Crystal  Symmetry  System  Theory  Remark  Result
Hf₄Ti₁₁Sn₂N₇ (hafnium titanium tin nitride)  C2/m  -  ML-DFT-r2SCAN  -  bulk elastic modulus 179 GPa
HgO  P6422  -  ML-DFT-r2SCAN  -  r2SCAN high-frequency relative permittivity 5.88
CaAgN (calcium silver nitride)  P-62m  neutral nitrogen monovacancy (VN), N-rich  ML-DFT-r2SCAN  -  defect formation enthalpy ΔH_f 0.59 eV
RbPd2O3  R-3m  neutral Rb vacancy, Rb-rich  ML-DFT-r2SCAN  -  defect formation enthalpy ΔH_f 2.68 eV
Co₂Fe₃Ta(PO₄)₆  R3  -  ML-r2SCAN+U  -  CBM effective mass 32 m_0
Ru (11-20)/ML PbI₂ contact  -  -  ML-r2SCAN+rVV10 with HSE06 band edges  this method failed a lab check  φ_Bn 0.65 eV
glassy Ga-Al-Y-O (cation ratio Ga:Al:Y = 51:44:5)  -  -  ML-DFT-HSE06  a learned potential made the glass  estimated band gap including tail states 4.56 eV
La₂TiNb₂Se₁₃ (lanthanum titanium niobium selenide)  Amm2  -  ML-vdW-DF-cx  -  estimated bandgap energy 0.00 eV
glassy Se-Ge-S (18 at.% Ge and 18 at.% S, balance Se)  -  -  ML-r2SCAN+D3  a learned potential made the glass  energy of formation (E_form) -0.07 eV/atom
intermetallic Sr₂La₂Au  Immm  (011) surface plane  ML-DFT-r2SCAN  -  electron work function 2.65 eV
BeZn₂Se₂S  P2₁/c  -  ML-G0W0 with spin-orbit coupling  -  estimated bandgap energy 3.84 eV
C₁₀H₁₃BrO₄S  Pm  -  ML-HSE06+D3  -  estimated bandgap energy 5.23 eV